Properties predicted by machine learning for real and hypothetical materials:

C15H13NO5S [P-1] by ML-HSE => estimated energy band gap 3.29 eV
TiNb4N10 [P4/mmm] by ML-HSE => estimated energy band gap 0.00 eV
ZnRh2Se4 [Fd-3m] by ML-HSE => estimated energy band gap 1.25 eV
SrZn2O3 [Cmc2_1] by ML-DD-r2SCANH with spin-orbit coupling => estimated energy band gap 4.47 eV
ZnAs2N4 [I-4] by ML-HSE => estimated energy band gap 3.57 eV
Cs3Al3Ti4ZrO16 [P-42m] by ML-G0W0 with spin-orbit coupling => estimated energy band gap 6.87 eV
Ba8ThTe4Se6 [Pbam] by ML-HSE06+D3 => estimated energy band gap 2.24 eV
Li2ZnSiTe4 [Cm] by ML-HSE => estimated energy band gap 1.50 eV